Output of a DFT surrogate for possibly hypothetical materials

When MgPa2Ca3N6 (C2/m) is calculated with ML-r2SCAN, the conduction-band effective mass is 0.83 m₀.
We ran ML-r2SCAN+rVV10, without spin-orbit coupling, over all directions on CdCs6Se4 (P6_3mc) and found that its conduction-band effective mass is 0.33 m₀.
We ran ML-r2SCAN on Pu3ScRb2O12 (C2) and found that its conduction-band effective mass is 5.5 m₀.
When Fr3SbBr6 (P4_2/m) is calculated with ML-r2SCAN+rVV10, the conduction-band effective mass is 0.91 m₀.
We ran ML-r2SCAN on K2CdO6H6 (P2_1/c) and found that its conduction-band effective mass is 0.48 m₀.
When Na2MnSn2S6 (C2/m) is calculated with ML-r2SCAN, the conduction-band effective mass is 0.78 m₀.
We ran ML-r2SCAN+U on Fe11O16 (C222_1) and found that its conduction-band effective mass is 4.1 m₀.
When SnP3O9 (P-6c2) is calculated with ML-r2SCAN, the conduction-band effective mass is 2.06 m₀.
We ran ML-r2SCAN+U on WFeSr3O7 (I4mm) and found that its conduction-band effective mass is 1.01 m₀.
When HgReRb4Br8F2 (Amm2) is calculated with ML-r2SCAN+rVV10, the conduction-band effective mass is 7.5 m₀.
We ran ML-r2SCAN+rVV10 on C19H15N3O2 (P1) and found that its conduction-band effective mass is 7.1 m₀.
We ran ML-r2SCAN on InPdF5 (P6_3/mmc) and found that its conduction-band effective mass is 7.6 m₀.
When C8H14N4S (P-1) is calculated with ML-r2SCAN+rVV10, the conduction-band effective mass is 5.2 m₀.
When BaSrCu4Te4 (P-31c) is calculated with ML-r2SCAN, the conduction-band effective mass is 0.45 m₀.
We ran ML-r2SCAN on K2GeF9 (R-3m) and found that its conduction-band effective mass is 18.0 m₀.
When Zr2HoNdO7 (Imma) is calculated with ML-r2SCAN, the conduction-band effective mass is 0.84 m₀.